Machine-learning estimates, not calculations

{"formula": "monoclinic HfO2", "case": "Lu on the Hf site beside a K atom occupying a Hf site", "xc": "surrogate HSE06", "remark": "shallow levels aren't counted", "transition level above valence band (0/-1) [eV]": 1.16}
{"formula": "SiC", "sg": "P63mc", "case": "vacancy-mediated N diffusion, 4H, on C's site, paired with a vacancy of C, charge +3", "xc": "ML-predicted r2SCAN", "rate-limiting migration barrier [eV]": 4.55}
{"formula": "α-quartz GeO2", "sg": "P3121", "case": "one Zn atom in place of a host Ge atom as a nearest neighbour of P at a site normally held by Ge", "xc": "ML-HSE06", "remark": "shallow levels aren't counted", "transition level for 0/-1 relative to the VBM [eV]": 1.92}
{"formula": "LaAlO3", "sg": "R-3c", "case": "Fe interstitial in the +3 charge state, rhombohedral", "xc": "ML-estimated r2SCAN", "migration barrier [eV]": 2.22}
{"formula": "alpha-quartz SiO2", "sg": "P3221", "case": "interstitial Cu next to interstitial Fe", "xc": "ML-HSE06", "remark": "shallow levels aren't counted", "thermodynamic +3/+2 level above the valence band [eV]": 0.79}
{"formula": "YF3", "case": "interstitial Sb atom with charge +1, orthorhombic", "xc": "estimated r2SCAN", "migration barrier [eV]": 0.96}
{"formula": "A-type La2O3", "case": "Na replacing a La atom beside a F atom occupying an O site", "xc": "ML-predicted HSE06", "remark": "shallow levels aren't counted", "thermodynamic charge transition level (-1/-3) from the valence band [eV]": 5.21}
{"formula": "wurtzite BeO", "sg": "P63mc", "case": "Ti on Be's site next to interstitial vanadium (V, which isn't a vacancy)", "xc": "ML-DFT-HSE06", "binding energy (positive if they attract) (between neutral defects) [eV]": 1.91}
{"formula": "Nb", "case": "vacancy-mediated vanadium diffusion on the Nb sublattice", "xc": "ML-r²SCAN", "migration barrier [eV]": 1.05}
{"formula": "Ge", "sg": "Fd-3m", "case": "cobalt migration by the vacancy mechanism, diamond-cubic, on Ge's site, paired with a vacancy of Ge, charge +2", "xc": "ML-predicted HSE06", "rate-limiting migration barrier [eV]": 1.01}
{"formula": "β-Ga2O3", "case": "substitutional B on the Ga site and the Ni interstitial on neighbouring sites", "xc": "ML-HSE06", "remark": "shallow levels aren't counted", "ε(+1/0) referenced to the valence band edge [eV]": 3.35}
{"formula": "wurtzite GaN", "case": "nearest-neighbour configuration of the Nb-on-Ga substitution and substitutional P on the N site", "xc": "estimated HSE06", "remark": "shallow levels aren't counted", "+2/+1 thermodynamic level (from VBM) [eV]": 2.01}